Estimates for ideal, clean interfaces

1. P63/mmc Nb2GaC(0001) on P-3m1 Co2AlSi2(0001): estimated r2SCAN+rVV10 W_sep 4.28 J/m2
2. NdPt2 (110) on a TiC (100) substrate: estimated r2SCAN+rVV10 W_sep 2.56 J/m2
3. CoAl (111) on a Nb2Se (001) substrate: estimated r2SCAN+rVV10 W_sep 2.5 J/m2
4. TiSi2 (001) [Cmcm] on a Ta4N5 (001) substrate: estimated r2SCAN+rVV10 W_sep 2.05 J/m2
5. Rb2S (111) on a RuGe (110) substrate: estimated r2SCAN+rVV10 W_sep 0.59 J/m2
6. Ni3P (100) on a cubic CdSe (100) substrate: estimated r2SCAN+rVV10 (remark: this method failed a lab check: work of separation) W_sep 1.86 J/m2
7. Zr2Ni (211) on an Ag (100) substrate: estimated r2SCAN+rVV10 W_sep 2.8 J/m2
8. ThNiSn (110) on a CuInS2 (110) substrate: estimated r2SCAN+rVV10 W_sep 1.65 J/m2